Machine-learning estimates, not calculations

[estimated HSE06] wurtzite ZnO (P63mc), H interstitial paired with the Hf-on-Zn substitution at nearest-neighbour distance (remark: shallow levels aren't counted): +3/+1 level relative to the VBM = 2.28 eV
[ML-predicted HSE06] zinc-blende InP, N_P-Na_In complex (remark: shallow levels aren't counted): 0/-1 level relative to the VBM = 0.23 eV
[ML-HSE06] monoclinic HfO2, nearest-neighbor pair of Mo replacing a Hf atom and In substituting for Hf (remark: shallow levels aren't counted): energy of the 0/-1 transition above the valence band top = 3.5 eV
[ML-HSE06] Hf0.5Zr0.5O2 in hafnia's polar orthorhombic form, with Hf and Zr in alternate (001) planes, Ag on the Zr site paired with C on the O site (remark: shallow levels aren't counted): thermodynamic +3/+1 level above the valence band = 2.63 eV
[ML-predicted HSE06] β-Ga2O3, I substituting for O paired with a P atom occupying a Ga site (remark: shallow levels aren't counted): +5/+3 level, VBM-referenced = 0.22 eV
[ML-predicted HSE06] bulk 2H-WSe2, Si replacing a Se atom paired with interstitial Ni (remark: shallow levels aren't counted): E(0/-1) − E_VBM = 0.9 eV
[ML-HSE06] bixbyite In2O3 (Ia-3), Be_In-Cr_i complex (remark: shallow levels aren't counted): ε(+2/+1) above the valence band maximum = 1.86 eV
[estimated HSE06] argutite (GeO2), As_Ge substitution paired with a W_Ge substitution (remark: shallow levels aren't counted): +2/+1 level relative to the VBM = 2.62 eV